All values below are estimates from a machine-learned model of what the named method would give, not calculations or measurements. Some random noise has been added.

Applied to a S-for-Si substitution neighboring a Mn-for-Ge substitution in zinc-blende Si0.5Ge0.5 (F-43m, no. 216, ordered alloy), ML-estimated hybrid DFT (HSE06) gives the complex binding energy (neutral pair from neutral constituents, isolated defects minus complex) as 2.2 eV.
For the binding energy (positive if they attract) (between neutral defects) of a pair made of a substitutional vanadium dopant and a substitutional Cl dopant in Ge, ML-estimated hybrid DFT (HSE06) yields 1.49 eV.
The value we adopt for the ML-estimated hybrid DFT (HSE06) pair binding energy (neutral defects, positive means attraction) of Nb on Si's site next to interstitial F in zinc-blende SiGe (F-43m, an ordered alloy) is 2.03 eV.
Our ML-estimated hybrid DFT (HSE06) estimate of the pair binding energy (neutral defects, energy released on pairing) for the silver–tungsten complex (Ag(Ge)–W(i)) in zincblende SiGe (F-43m, chemically ordered alloy) is about 1.9 eV.
If you need the pairing energy for neutral pair from neutral constituents (energy released on pairing) for the Pt–F complex (Pt_i–F_Si) in Si-I, ML-estimated hybrid DFT (HSE06) gives 2.9 eV.
For a system consisting of a defect pair of a Sc interstitial defect and a substitutional Ba impurity in diamond cubic Si, the ML-estimated hybrid DFT (HSE06) complex binding energy for neutral defects (isolated defects minus complex) is about 2.9 eV.
For the As_Ge–Ag_i complex in α-germanium, we find the ML-estimated hybrid DFT (HSE06) Eb (isolated defects minus complex) for neutral defects to be 0.3 eV.
In this work, the binding energy (positive if they attract) (between neutral defects) for the W<sub>i</sub>–Y<sub>Si</sub> center in diamond cubic Si (Fd-3m) at the ML-estimated hybrid DFT (HSE06) level is 2.3 eV.
The ML-estimated hybrid DFT (HSE06) functional places the binding energy for neutral defects (energy cost of separating the pair) for a Ni_i-H_i pair in silicon (Si) at about 1.7 eV.
The ML-estimated hybrid DFT (HSE06) functional places the interstitial trapping energy (energy before capture minus energy after, neutral charge states throughout) for aluminum at an interstitial site added to a vacant site bordered by four Se in substitutional positions in Ge at 1.8 eV.
